A fitted model's guesses for materials that may not exist (not simulated directly):

compound; space group; system; theory; remark; result
Ba2SiS4; #62; S-on-Si antisite defect, growth conditions most conducive to defect formation; ML-r2SCAN+rVV10 with HSE06 band edges; further charges may be stable; formation energy (EF = Eg/2) 1.54 eV
Cd2SnSiP4; #82; In substituting for Sn, growth conditions most conducive to defect formation; ML-r2SCAN with HSE06 band edges; further charges may be stable; formation energy (EF = Eg/2) 0.15 eV
Sr4AlNbO8; #14; Na substituting for Sr, growth conditions most conducive to defect formation; ML-r2SCAN with HSE06 band edges; further charges may be stable; formation energy (EF = Eg/2) 0.09 eV
DyPS4; #142; I substituting for S, growth conditions most conducive to defect formation; ML-r2SCAN with HSE06 band edges; further charges may be stable; formation energy (EF = Eg/2) 1.88 eV
Ag2CdSiS4; #31; Cu substituting for Ag; an ML model of the study of a defect (r2SCAN, against HSE06's band edges, with one trapped carrier's self-interaction removed); further charges may be stable; ΔEf of the defect at midgap under optimal growth conditions for its formation 0.12 eV
KInTe2; #166; In-on-K antisite defect, growth conditions most conducive to defect formation; ML-r2SCAN+rVV10 with HSE06 band edges; further charges may be stable; formation energy (EF = Eg/2) 0.23 eV
AgBiP2S6; #2; I substituting for S, growth conditions most conducive to defect formation; ML-r2SCAN+rVV10 with HSE06 band edges; further charges may be stable; formation energy (EF = Eg/2) 1.45 eV
BiMgVO5; P21/c; Sn on Bi's site, in the growth that favours it most; ML-r2SCAN with HSE06 band edges; further charges may be stable; formation energy (EF = Eg/2) 1.28 eV
SiSbAs; Pbam; interstitial H; an ML model of the study of a defect (r2SCAN+rVV10, against HSE06's band edges); further charges may be stable; ΔEf of the defect at midgap under optimal growth conditions for its formation 1.57 eV
Sc2Ti2O7; Fd-3m; interstitial H; an ML model of the study of a defect (r2SCAN, against HSE06's band edges, with one trapped carrier's self-interaction removed); further charges may be stable; ΔEf of the defect at midgap under optimal growth conditions for its formation 0.47 eV
Ca5CdO6; C2/m; Li on Ca's site, in the growth that favours it most; ML-r2SCAN with HSE06 band edges; further charges may be stable; formation energy (EF = Eg/2) -0.14 eV
NiCo3O8; #54; O vacancy, growth conditions most conducive to defect formation; ML-r2SCAN+rVV10 with HSE06 band edges; further charges may be stable; formation energy (EF = Eg/2) 1.32 eV
SrZr(PSe4)2; #2; Se vacancy, growth conditions most conducive to defect formation; ML-r2SCAN with HSE06 band edges; further charges may be stable; formation energy (EF = Eg/2) 0.85 eV
Tl6Zn3P4S12; #1; S vacancy, growth conditions most conducive to defect formation; ML-r2SCAN with HSE06 band edges; further charges may be stable; formation energy (EF = Eg/2) 1.02 eV
Lu2SiO5; #15; Zn substituting for Si, growth conditions most conducive to defect formation; ML-r2SCAN with HSE06 band edges; further charges may be stable; formation energy (EF = Eg/2) 1.51 eV